Neural-network predictions for materials that may not exist

ZrGe on BeTe(110) | ML-r²SCAN | interfacial energy γ: 0.55 J/m²
Ba2HfN5Re (space group P21/c, #14) | ML-r²SCAN | static dielectric constant κ: 19.0
BiIn9Sc2 (space group P6/mmm, #191) | ML-r²SCAN | G: 12.5 GPa
Cu2MnSSe3Si (space group Pmn21, #31) | ML-r2SCAN+rVV10 | predicted bandgap energy: 1.34 eV